At the ML model of a dielectric-dependent hybrid with spin–orbit coupling level, the interface of β-(In0.125Ga0.875)2O3 with β-Al0.25In0.5Ga1.25O3 on a (001) β-Al0.5Ga1.5O3 substrate (remark: this method failed a lab check) shows a ΔE_c (β-Al0.25In0.5Ga1.25O3 relative to β-In0.25Ga1.75O3) of -0.05 eV.
At the ML model of a dielectric-dependent hybrid with spin–orbit coupling level, the interface of β-AlGaO3 with β-AlIn0.25Ga0.75O3 on a (010) β-AlGaO3 substrate (remark: this method failed a lab check) shows a ΔE_c (β-AlIn0.25Ga0.75O3 relative to β-AlGaO3) of -0.57 eV.
According to an ML model of a dielectric-dependent hybrid with spin–orbit coupling, the interface of BiScO3 with Ba0.5Sr0.5ZrO3 on a (001) SrTiO3 substrate (remark: this method failed a lab check) has a ΔE_c (Ba0.5Sr0.5ZrO3 relative to BiScO3) of 0.65 eV.
According to an ML model of a dielectric-dependent hybrid with spin–orbit coupling, SrTiO3/Ba0.5Pb0.5TiO3 on KTaO3(001) (remark: this method failed a lab check) has a ΔE_c (Ba0.5Pb0.5TiO3 relative to SrTiO3) of -0.20 eV.